Estimates for ideal, clean interfaces

## cubic Mo3Si(100)/orthorhombic RuGa2(111) interface
ML-r2SCAN+rVV10 results
remark: this method failed a lab check: work of separation
work of separation W_sep: 3.56 J m-2

## C-terminated antiperovskite-type Ti3AlC(111) covered by V(110)
ML-r2SCAN+rVV10 results
remark: this method has passed no lab check, and failed one on pairs that react
work of separation W_sep: 5.46 J m-2